According to ML-r2SCAN+rVV10, ZrHTeAt (R3m) has a m_h of 0.67 m₀.
According to ML-r2SCAN+U, Sr2CoNbO6 (P21/m) has a m_h of 1.75 m₀.
At the ML-r2SCAN+rVV10 level, NaLiSrZnAs2 (P3m1) shows a m_h of 0.42 m₀.
At the ML-r2SCAN+rVV10 level, H29C29BrO4 (P21) shows a m_h of 14.2 m₀.
At the ML-r2SCAN+rVV10 level, C10H14CuN4O12 (P-1) shows a m_h of 24.3 m₀.
According to ML-r2SCAN, Sn4Zr2Ta2O13 (P1) has a m_h of 1.59 m₀.
According to ML-r2SCAN, averaged at 300 K, over all directions, Na3SbSe4 (R3c) has a mean hole effective mass m_h* of 1.37 m₀.
According to ML-r2SCAN, RbBa2TlV2O8 (P4/n) has a m_h of 2.66 m₀.
At the ML-r2SCAN+rVV10 level, Os2TeBr8 (C2/m) shows a m_h of 2.59 m₀.
According to ML-r2SCAN+rVV10, YbN2Cl2 (Pbcn) has a m_h of 48 m₀.
At the ML-HSE06 with spin-orbit coupling where it matters, averaged at 300 K, over all directions level, Ge2S3 (C2/m) shows a ⟨m_h*⟩ (HSE06) of 1.44 m₀.
At the ML-r2SCAN level, GdRuO4 (P-1) shows a m_h of 5.4 m₀.
According to ML-r2SCAN+rVV10, K3GaBi2 (Ibam) has a m_h of 1.49 m₀.
According to ML-r2SCAN, CaYBO4 (P21/m) has a m_h of 1.92 m₀.
At the ML-r2SCAN level, Li3GaF6 (Pna21) shows a m_h of 15.9 m₀.
According to ML-r2SCAN+U+rVV10, CdPb2Br6 (C2/m) has a m_h of 1.63 m₀.